Neural-network predictions for materials that may not exist (not first-principles results).

1. Cs4TlSbCl12 (I4_1/amd), (1 0 1) slab, from the bulk band edges: ML-r2SCAN+rVV10 ionization potential 6.62 eV
2. In0.375Al0.625N/Al0.9375Ga0.0625N interface, strained to GaN (0001): ML-HSE06+SOC (remark: this method failed a lab check) hole barrier from the first layer into the second 0.58 eV